Rough figures, taken from calculations and perturbed at random

approximate DFT-HSE06 predicts that a vacancy–B defect pair (V_Be–B_Be) in bromellite (beryllia) has a (−1/−3) transition level above the valence band of 8.28 eV.
approximate DFT-HSE06 gives a S–B defect pair (S_C–B_Si) in 4H-carborundum a complex binding energy for neutral defects (positive if bound) of 4.73 eV.
approximate DFT-r2SCAN gives Pt diffusing interstitially in α-quartz silicon dioxide (q=0) a migration barrier height along [0 0 1] of 0.08 eV.
approximate DFT-HSE06 gives Ge on Si's site next to Ti on Si's site in β-Si3N4 in P63/m a complex binding energy for neutral defects (positive if bound) of -0.42 eV.
approximate DFT-HSE06 predicts that vacancy-assisted diffusion of substitutional Si on Ti sites in rutile titania (q=-4) has a 3D migration barrier of 1.43 eV.
approximate DFT-HSE06 predicts that an In–In defect pair (In_Sn–In_Sn) in cassiterite (stannic oxide) has a complex binding energy for In_Sn^0 + In_Sn^0 → (In_Sn–In_Sn)^0 (positive if bound) of 0.31 eV.
approximate DFT-HSE06 predicts that F on O's site next to N on O's site in HfSiO4 in I41/amd has a (+2/+1) double donor level below the conduction band of 5.99 eV.
approximate DFT-HSE06 gives a C–C defect pair (C_N–C_N) in aluminium nitride a (0/−1) acceptor level above the valence band of 1.2 eV.
approximate DFT-r2SCAN predicts that vacancy-assisted diffusion of substitutional Sc on Ga sites in gallium(III) phosphide (q=-3) has a 3D migration barrier of 1.58 eV.
approximate DFT-HSE06 gives a Si–Mg defect pair (Si_Zr–Mg_Zr) in monoclinic zirconium oxide in #14 (remark: some electrons of Mg_Zr–Si_Zr(-3) may be the host's own) a (−2/−3) triple acceptor level above the valence band of 4.79 eV.
approximate DFT-HSE06 predicts that a Zr–Mg defect pair (Zr_Hf–Mg_Hf) in ferroelectric orthorhombic hafnium dioxide (remark: the host may rearrange around Mg_Hf–Zr_Hf(+1); the host may rearrange around Mg_Hf(+1)) has a complex binding energy for Fermi level at the host's own trapped hole's level (positive if bound) of 0.57 eV.
approximate DFT-HSE06 predicts that a Zn–F defect pair (Zn_Ga–F_N) in gallium(III) nitride has a complex binding energy for F_N^+2 + Zn_Ga^-1 → (F_N–Zn_Ga)^+1 (positive if bound) of 1.5 eV.
approximate DFT-HSE06 predicts that a Co–Zn defect pair (Co_i–Zn_Si) in elemental silicon has a complex binding energy for Zn_Si^0 + Co_i^+1 → (Zn_Si–Co_i)^+1 (positive if bound) of 0.77 eV.
approximate DFT-HSE06 gives Zn on Al's site next to interstitial H in α-Al2O3 in R-3c a complex binding energy for Zn_Al^-1 + H_i^-1 → (Zn_Al–H_i)^-2 (positive if bound) of -0.28 eV.
approximate DFT-HSE06 gives a Sb–F defect pair (Sb_Ge–F_O) in rutile germanium oxide in #136 a complex binding energy for F_O^+1 + Sb_Ge^+1 → (F_O–Sb_Ge)^+2 (positive if bound) of -0.61 eV.
approximate DFT-HSE06 gives Al on C's site next to P on C's site in C in Fd-3m a complex binding energy for E_F at the VBM (positive if bound) of -0.75 eV.
approximate DFT-HSE06 gives Al diffusing interstitially in germanium (q=+1) a 3D migration barrier of 0.95 eV.
approximate DFT-r2SCAN predicts that Cr migration by the interstitial mechanism in MoS2 in P63/mmc (bulk 2H, charge +1, unpaired electrons: 5) has a ΔE_m for migration in the (0 0 1) plane of 1.35 eV.
approximate DFT-HSE06 gives Ga on As's site in zinc-blende GaAs in F-43m a (0/−1) acceptor level above the valence band of 0.15 eV.
approximate DFT-HSE06 gives a Fe–C defect pair (Fe_Ga–C_O) in β-gallia in #12 (remark: the host may rearrange around C_O–Fe_Ga(+5); C_O–Fe_Ga(+5) may not be converged) a complex binding energy for C_O^+4 + Fe_Ga^+1 → (C_O–Fe_Ga)^+5 (positive if bound) of 0.93 eV.
approximate DFT-HSE06 gives a vacancy–Cl defect pair (V_O–Cl_O) in dicopper oxide in #224 a complex binding energy for Cl_O^0 + V_O^0 → (Cl_O–V_O)^0 (positive if bound) of 0.7 eV.
approximate DFT-HSE06 gives a vacancy–O defect pair (V_N–O_N) in disilicon dinitride oxide in #36 (remark: O_N–v_N(+4) can rearrange into a lower defect; O_N–v_N(+4) may not be converged; at or just beyond a band edge in HSE06) a (+4/+2) transition level above the valence band of -0.14 eV.
approximate DFT-r2SCAN predicts that Cu diffusing interstitially in bixbyite scandium(III) oxide (q=+1) has a 3D migration barrier of 0.17 eV.
approximate DFT-HSE06 gives an Y–Sc defect pair (Y_Hf–Sc_Hf) in ordered Hf0.5Zr0.5O2 in #7 (an ordered alloy) a complex binding energy for neutral defects (positive if bound) of 0.56 eV.
approximate DFT-HSE06 gives Zr on La's site next to a vacancy of La in hexagonal La2O3 in P-3m1 a complex binding energy for Zr_La^+1 + V_La^-3 → (Zr_La–V_La)^-2 (positive if bound) of 0.82 eV.
approximate DFT-HSE06 predicts that vacancy-assisted diffusion of substitutional Al on Ga sites in gallium(III) antimonide (q=-3) has a 3D migration barrier of 1.75 eV.
approximate DFT-HSE06 predicts that a N–F defect pair (N_O–F_O) in C-type yttrium(III) oxide has a (+1/0) donor level above the valence band of 1.75 eV.
approximate DFT-HSE06 predicts that an In–Cl defect pair (In_Cd–Cl_Te) in cadmium(II) telluride has a complex binding energy for E_F at the CBM (positive if bound) of 0.68 eV.
approximate DFT-HSE06 predicts that a C–Be defect pair (C_N–Be_B) in c-boron nitride has a (−1/−2) double acceptor level above the valence band of 3.48 eV.
approximate DFT-HSE06 gives a vacancy–Be defect pair (V_As–Be_B) in cubic boron monoarsenide in #216 (remark: Be_B–v_As can rearrange into a lower defect; v_As(+1) can rearrange into a lower defect) a complex binding energy for Be_B^-1 + V_As^+1 → (Be_B–V_As)^0 (positive if bound) of 1.59 eV.
approximate DFT-HSE06 predicts that a F–F defect pair (F_O–F_O) in bixbyite indium sesquioxide in #206 has a complex binding energy for F_O^+1 + F_O^+1 → (F_O–F_O)^+2 (positive if bound) of -0.25 eV.
approximate DFT-HSE06 gives B on Mg's site next to Ti on Mg's site in MgO in Fm-3m (remark: B_Mg–Ti_Mg can rearrange into a lower defect) a complex binding energy for B_Mg^+1 + Ti_Mg^0 → (B_Mg–Ti_Mg)^+1 (positive if bound) of 0.91 eV.